Rough figures, taken from calculations and perturbed at random

approximate HSE06 predicts that Ca on Hf's site next to interstitial H in monoclinic HfO2 (remark: the host may rearrange around Ca_Hf–H_i(+1); the host may rearrange around Ca_Hf(0)) has a binding energy of the complex formed via Ca_Hf(0) + H_i(+1) → Ca_Hf–H_i(+1) of 0.62 eV.

approximate HSE06 predicts that N occupying one C site paired with an extra F atom between lattice sites at nearest-neighbour distance in 4H-SiC (space group P63mc) has a binding energy for all-neutral constituents of 4.17 eV.